Machine-learning estimates for real and hypothetical materials (not calculations)

## LiZn(110) [Fd3̄m] deposited on Ge(110) [Fd3̄m], coincidence cell 3
ML-r2SCAN+rVV10 results
interface dipole: -0.76 eV

## Pt₂Si₃(0001) [P6₃/mmc] deposited on BiO₂(100) [C2/c]
ML-r2SCAN+rVV10 results
interface dipole: -0.11 eV

## WSe₂(0001) [P6₃/mmc] deposited on ScNbO₄(111̄) [P2/c]
ML-r2SCAN+rVV10 results
interface dipole: -0.18 eV

## Ag₂BaS₂(0001) [P3̄m1] deposited on InAs(110) [F4̄3m]
ML-r2SCAN+rVV10 results
interface dipole: -0.13 eV

## Al(111) [Fm3̄m] deposited on MgTiO₃(0001) [R3̄]
ML-r2SCAN+rVV10 results
interface dipole: 1.59 eV

## SrPd₂(110) [Fd3̄m] deposited on CdGeAs₂(101) [I4̄2d], coincidence cell 2
ML-r2SCAN+rVV10 results
interface dipole: -0.80 eV

## MgF₂(100) [P4₂/mnm] deposited on MgTa₂O₆(101) [P4₂/mnm]
ML-r2SCAN+rVV10 results
interface dipole: 0.60 eV

## GeTe(111) [Fm3̄m] deposited on AgGaSe₂(101) [I4̄2d]
ML-r2SCAN+rVV10 results
interface dipole: -0.29 eV